Compound  Space group  System  Method  Remark  Result
MgC$_{2}$O$_{4}$  P2$_{1}$/c  (011) facet, from the bulk band edges  ML-HSE06 hybrid DFT  -  ionization energy 8.94 eV
Nb$_{3}$B$_{4}$(001)/MgSb$_{2}$O$_{6}$(100) interface  -  -  ML-r²SCAN+rVV10 with HSE06 band edges  this method failed a lab check  n-type barrier height -0.27 eV
Pd$_{3}$Al$_{2}$Se$_{2}$  I4/mcm  -  ML-r2SCAN meta-GGA  -  estimated energy gap 0.00 eV
CuMgGaTe$_{3}$  Cm  (010) facet  ML-r2SCAN meta-GGA  -  surface energy 0.36 J m-2
KSr$_{2}$(SO$_{4}$)$_{2}$(OH)  P3$_{1}$  -  ML-GGA-PBEsol  -  estimated energy gap 5.19 eV
Bi$_{2}$Te$_{2}$S  R$\bar{3}$m  S-site vacancy, under the most favorable growth conditions for the defect  ML-r²SCAN+rVV10 with HSE06 band edges  further charges may be stable  defect formation energy with E$_{F}$ halfway between the VBM and CBM 0.83 eV
ZrI  R$\bar{3}$m  (01$\bar{1}$5) facet  ML-r²SCAN+D4  -  vacuum work function 3.72 eV
CaAgP$_{3}$O$_{9}$  P$\bar{1}$  (100) facet  ML-r2SCAN meta-GGA  -  ionization energy 6.77 eV
NiAu$_{2}$Te$_{2}$  P2$_{1}$/m  -  ML-r2SCAN meta-GGA  -  enthalpy of formation -0.05 eV/atom
KMgF$_{3}$(100) on monoclinic HfO$_{2}$(11$\bar{1}$)  -  -  ML-r²SCAN+rVV10  this method failed a lab check  work per unit area to separate the interface into two free surfaces 1.00 J m-2
ZrO$_{2}$ with a largely disordered BeTa metal gate, with 7 O/nm² at the interface  -  -  ML-r2SCAN meta-GGA  a learned potential made the glass  unrelaxed work of adhesion 2.96 J m-2
SrCa$_{6}$Pd$_{3}$O$_{12}$  P1  (1$\bar{1}$0) facet  ML-r2SCAN meta-GGA  -  ionization energy 3.76 eV
Rh$_{13}$Si$_{3}$  Pm$\bar{3}$m  (100) facet  ML-RPBE  -  S adsorption energy (RPBE) -2.15 eV
amorphous Sn37Te47S16  -  -  ML-r2SCAN meta-GGA  a learned potential made the glass  zero-frequency dielectric constant 37.4
monolayer GaTe on NbC(100)  -  -  ML-r²SCAN+rVV10  -  rigid work of separation 0.52 J m-2
LaSiO  P1  -  ML-HSE06 hybrid DFT  -  estimated energy gap 0.53 eV
Cs$_{2}$Ni$_{3}$S$_{4}$  P6$_{3}$/mmc  Sr dopant on a Cs site  ML-HSE06 hybrid DFT  further charges may be stable  transition level ε(+/0) measured from the VBM 1.30 eV
VO(AsO$_{4}$)  P4/n  -  ML-r2SCAN meta-GGA  -  average lattice thermal conductivity κ$_{L}$ at room temperature without isotope scattering (Boltzmann transport equation, r2SCAN) 8.2 W/m·K
NiAuIn$_{2}$  P4/mmm  -  ML-r2SCAN meta-GGA  -  shear modulus G 23.7 GPa
In$_{0.4375}$Ga$_{0.5625}$As$_{0.125}$P$_{0.875}$/In$_{0.4375}$Al$_{0.5625}$As heterojunction on a (001) GaAs substrate  -  -  ML-HSE06 with spin–orbit coupling  this method failed a lab check  hole barrier from In$_{0.4375}$Ga$_{0.5625}$As$_{0.125}$P$_{0.875}$ into In$_{0.4375}$Al$_{0.5625}$As -0.24 eV
Cd$_{3}$BeS$_{4}$  P$\bar{4}$3m  Pd dopant on a Be site, under the most favorable growth conditions for the defect  ML-r²SCAN with HSE06 band edges  further charges may be stable  defect formation energy with E$_{F}$ halfway between the VBM and CBM 1.14 eV
Ba$_{12}$Zr$_{9}$Mo$_{2}$O$_{36}$  R$\bar{3}$m  -  ML-HSE06 hybrid DFT  -  high-frequency dielectric constant ε$_{∞}$ 4.34
V3Ag9Sn18As3P  P2/m  -  ML-r2SCAN meta-GGA  -  plasma frequency 2.70 eV
LiMg6In8RuF40  Imma, no. 74  -  ML-r2SCAN meta-GGA  -  hole effective mass m$_{p}$* 39 m_e
BaCu$_{3}$MnN$_{3}$  P$\bar{6}$m2  -  ML-r2SCAN meta-GGA  -  estimated energy gap 0.00 eV
Er$_{2}$Au$_{5}$F$_{21}$  P$\bar{1}$  -  ML-r2SCAN meta-GGA  -  hole effective mass m$_{p}$* 20.0 m_e
MgGe$_{4}$Te$_{2}$  R$\bar{3}$m  (10$\bar{1}$1) facet  ML-r²SCAN+rVV10  -  vacuum work function 4.77 eV
TlSrMn2O6  Fm-3m  -  ML-r²SCAN+rVV10  -  enthalpy of formation -2.04 eV/atom
a-SiYAlO$_{x}$N$_{y}$ (Si:Y:Al = 63:32:5, O:N = 77:23)  -  -  ML-HSE06 hybrid DFT  a learned potential made the glass  estimated gap with tail states 4.69 eV
HfAs$_{2}$MoO$_{10}$  P4/nmm  -  ML-r²SCAN+rVV10  -  enthalpy of formation -1.98 eV/atom
ZnGa$_{4}$As$_{4}$Te  R3m  pair of Ga_Zn and Zn_Ga antisite defects, charge: 0  ML-r2SCAN meta-GGA  -  formation energy of a close antisite pair 0.15 eV
a-As$_{19}$Ge$_{15}$P$_{45}$Se$_{21}$  -  -  ML-r²SCAN with HSE06's shift  a learned potential made the glass; this method failed a lab check  estimated E$_{g}$ (Tauc) 1.20 eV